Crystal  Symmetry  System  Functional  Defect formation energy [eV]
Co2Ga2Ge  P-3m1  neutral Ga vacancy, Ga-rich  ML-r²SCAN  1.73
La4Al3O10  Cmmm  neutral O vacancy, O-rich  ML-r²SCAN+U  6.42
Rb₃Sr₂USe₆  C2/m  neutral vacant Rb site, Rb-rich regime  ML-r²SCAN+rVV10  3.40
InCrSe2  Cm  neutral Se vacancy, Se-rich  ML-r²SCAN  2.45
LiAlTeO₅  P1̄  neutral vacant O site, O-rich regime  ML-r²SCAN  2.26
Zr₁₇Pa₃Sb₉N₈  I4/mmm  neutral vacant N site, N-rich regime  ML-r²SCAN  3.66
La₆YGa₂  C2/m  neutral vacant La site, La-rich regime  ML-r²SCAN  1.18
KTbP₄O₁₂  P2₁  neutral vacant Tb site, Tb-rich regime  ML-r²SCAN+U  16.49
BaSrY₂S₅  Pnma  neutral vacant Y site, Y-rich regime  ML-r²SCAN  8.87
LaNi₅Ga  P6₃/mmc  neutral vacant Ni site, Ni-rich regime  ML-r²SCAN  0.72
Ag₂Au₉Ga  P4/mmm  neutral vacant Au site, Au-rich regime  ML-r²SCAN  0.29
Ti₄Nb₄Rh  I4/mmm  neutral vacant Rh site, Rh-rich regime  ML-r²SCAN  3.52